compound, space group, case, theory, remark, result
PtGa₂–InAs(110) interface, -, -, ML-r²SCAN, -, interface energy 0.72 J/m²
As₂Ca₂Mg, "Cmc2₁, #36", Se at the As position, ML-r²SCAN+rVV10 with HSE06 band edges, further charges may be stable, transition level above valence band (+1/0) 1.88 eV
CuIrLa₃, "Cmcm, #63", -, ML-r²SCAN, -, estimated band gap 0.00 eV
amorphous Ta36Se35Zn29, -, -, ML-r²SCAN+rVV10, a learned potential made the glass, Young's modulus 76 GPa
In2Ga3B5Te15, I4/mmm, "(001) surface, from the bulk band edges", ML-HSE06, -, ionization energy 5.29 eV
"Pnnm PtO2(110) on I-42d AgInTe2(001), fit 2", -, -, ML-r²SCAN+rVV10 with HSE06 band edges, -, valence offset (film less substrate) -0.97 eV
AlCOSc, "P6₃mc, #186", -, "ML-r²SCAN, quasi-harmonic to first order", -, mean linear thermal expansion at 300 K by r2SCAN 6.3 10⁻⁶/K
Ge₃RhTi₄, "P4/mmm, #123", -, ML-r²SCAN, -, plasma frequency 3.25 eV
Cmc21 HfGeTe4(010) on Pmn21 Cu2ZnSiS4(010), -, -, ML-r²SCAN+rVV10 with HSE06 band edges, -, valence offset (film less substrate) 0.94 eV
C49 ZrSi₂(010) grown on anti-Ruddlesden–Popper Ca₄Bi₂O(001), -, -, ML-r²SCAN+rVV10, this method failed a lab check, work of separation 1.26 J/m²
AgCa₃Si₃, "C2/m, #12", -, ML-r²SCAN, -, plasma frequency 2.47 eV
FeSn2As3(PO4)6, P1, -, ML-r²SCAN+U, -, shear modulus 21.9 GPa
Cd₂HgSe₃, "Cc, #9", antisite Se on the Hg sublattice, ML-HSE06, further charges may be stable, transition level above valence band (+1/0) 0.35 eV
Y2CoSi2, C2/m, -, ML-r²SCAN, -, plasma frequency 1.96 eV
GaO₄P, "C2/m, #12", -, ML-PBEsol, -, shear modulus 66 GPa
Fe3CoO6, P21, -, ML-r²SCAN+U and HSE06, -, electronic permittivity 6.10
(010)-oriented Nb₅O₁₅V surface, "Cc, #9", from the bulk band edges, ML-HSE06, -, ionization energy 8.92 eV
Pt3CTe, Pm, -, ML-r²SCAN, -, shear modulus 36.0 GPa
PtGaHf2O8, Immm, (001) surface, ML-RPBE, -, adsorption energy of Cl by RPBE 0.51 eV
amorphous Pb₀.₅₆Zr₀.₄₄O₀.₂₈₅N₀.₇₇, -, -, ML-r²SCAN, a learned potential made the glass, static dielectric constant 26.5
Si₂₈Ti₃Zr₉, "I4̄, #82", -, ML-r²SCAN, -, formation energy -0.52 eV per atom
(113)-oriented Ge₅Mn₃Ni₂₄ surface, "P4/mmm, #123", -, ML-r²SCAN, -, work function 4.81 eV
(001)-oriented Sn₂Ti surface, "P4/mmm, #123", -, ML-r²SCAN, -, work function 4.29 eV
Ca2Ag5Zn5, Pmmm, "neutral Zn vacancy, Zn-rich", ML-r²SCAN, -, formation energy 0.90 eV
(001)-oriented CaLiSSe₂Y surface, "Cmcm, #63", from the bulk band edges, ML-r²SCAN, -, ionization energy 5.29 eV
"In₀.₅₆₂₅Al₀.₂₅Ga₀.₁₈₇₅As/GaSb₀.₄₃₇₅As₀.₅₆₂₅ heterojunction, (001) orientation, at the in-plane lattice constant of GaAs", -, -, ML-HSE06 + spin-orbit coupling, this method failed a lab check, hole barrier from the first layer into the second -0.53 eV
film of tetragonal InGaAs₂(112) [zincblende (110)] on cubic GaAs(110), -, -, ML-r²SCAN+rVV10 with HSE06 band edges, -, valence offset (film less substrate) 0.10 eV
amorphous Si₀.₅₁Al₀.₃Lu₀.₁₉O₀.₇₀₂N₀.₇₀₂, -, -, ML-r²SCAN, a learned potential made the glass, static dielectric constant 9.8
Zr2Ni2Si3, Cmcm, -, ML-r²SCAN, -, bulk modulus 174 GPa
bcc Mo, -, dilute-limit Al incorporation, ML-r²SCAN, -, heat of solution from its element -0.65 eV
AgAu₆BaIn₃, "P4̄3m, #215", "neutral vacancy on the In sublattice, under indium-rich conditions", ML-r²SCAN, -, formation energy 0.94 eV
amorphous Sb₃₂Se₄₇Te₂₁, -, -, ML-r²SCAN+rVV10, a learned potential made the glass, density 5.39 g/cm³